# Properties predicted by machine learning for materials that may not exist

According to ML-r2SCAN+U, praseodymium chromate(V) (PrCrO4) (space group I4_1/amd) (remark: 4f levels left out) has a predicted V(dE_g/dV) of 0.04 eV.
At the ML-r2SCAN+rVV10 level, SnC2O4 (space group P-1) shows a predicted V(dE_g/dV) of 3.52 eV.
At the ML-r2SCAN+U level, Ta7Ni4PO24 (space group R3) shows a predicted V(dE_g/dV) of -1.84 eV.
According to ML-r2SCAN+rVV10, SrLuCuTe3 (space group Pnma) has a predicted V(dE_g/dV) of 1.95 eV.